compound, symmetry, case, functional, remark, result
KNaGe2O3, R32, "oxygen monovacancy, growth conditions giving the lowest defect formation energy", ML-r²SCAN with HSE06 band edges, further charges may be stable, formation energy with the Fermi level at midgap 1.12 eV
GeS2, Fdd2, "gallium at the germanium position, growth conditions giving the lowest defect formation energy", ML-r²SCAN+rVV10 with HSE06 band edges, further charges may be stable, formation energy with the Fermi level at midgap 0.38 eV
Ga7AlP8, F-43m, "tin at the gallium position, growth conditions giving the lowest defect formation energy", ML-r²SCAN with HSE06 band edges, further charges may be stable, formation energy with the Fermi level at midgap 0.35 eV
TiV2O7, Pa-3, tin at the vanadium position, "an ML model of the study of a defect (r²SCAN, against HSE06's band edges)", further charges may be stable, "defect formation energy for a midgap Fermi level, minimized over the allowed atomic chemical potentials 2.42 eV"
In2MoO4(TeO3)2, P2_1/c, "antimony at the tellurium position, growth conditions giving the lowest defect formation energy", ML-r²SCAN+rVV10 with HSE06 band edges, further charges may be stable, formation energy with the Fermi level at midgap 1.07 eV
Ca4OS3, P4/n, "nitrogen at the sulfur position, growth conditions giving the lowest defect formation energy", ML-r²SCAN+rVV10 with HSE06 band edges, further charges may be stable, formation energy with the Fermi level at midgap 1.62 eV
Tl3CdICl4, C2/m, F on Cl's site, "an ML model of the study of a defect (r²SCAN+rVV10, against HSE06's band edges, with one trapped carrier's self-interaction removed)", further charges may be stable, "defect formation energy for a midgap Fermi level, minimized over the allowed atomic chemical potentials 0.38 eV"
Sr3GeO, Pm-3m, F on O's site, "an ML model of the study of a defect (r²SCAN, against HSE06's band edges)", further charges may be stable, "defect formation energy for a midgap Fermi level, minimized over the allowed atomic chemical potentials 0.25 eV"
trigonal Mg3Sb2, -, "antimony self-interstitial, growth conditions giving the lowest defect formation energy", ML-r²SCAN+rVV10 with HSE06 band edges, further charges may be stable, formation energy with the Fermi level at midgap 2.05 eV
MgZnSe2, Pna2_1, "aluminum at the zinc position, growth conditions giving the lowest defect formation energy", ML-r²SCAN+rVV10 with HSE06 band edges, further charges may be stable, formation energy with the Fermi level at midgap -0.37 eV
WB2S4, R-3m, "fluorine at the sulfur position, growth conditions giving the lowest defect formation energy", ML-r²SCAN+rVV10 with HSE06 band edges, further charges may be stable, formation energy with the Fermi level at midgap 2.44 eV
MgAl2SiN4, I-42m, "B on Si's site, in the growth that favours it most", ML-r²SCAN with HSE06 band edges, further charges may be stable, formation energy with the Fermi level at midgap 2.49 eV
Sr3Zr2O7, I4/mmm, "oxygen self-interstitial, growth conditions giving the lowest defect formation energy", ML-r²SCAN with HSE06 band edges, further charges may be stable, formation energy with the Fermi level at midgap 0.64 eV
Hf2N2S, Immm, "S vacancy, in the growth that favours it most", ML-r²SCAN with HSE06 band edges, further charges may be stable, formation energy with the Fermi level at midgap 2.30 eV
BeHfAsP, Cc, boron at the arsenic position, "an ML model of the study of a defect (r²SCAN, against HSE06's band edges)", further charges may be stable, "defect formation energy for a midgap Fermi level, minimized over the allowed atomic chemical potentials 2.40 eV"
Ti3ZrO8, P-1, "zirconium self-interstitial, growth conditions giving the lowest defect formation energy", ML-r²SCAN with HSE06 band edges, further charges may be stable, formation energy with the Fermi level at midgap -0.52 eV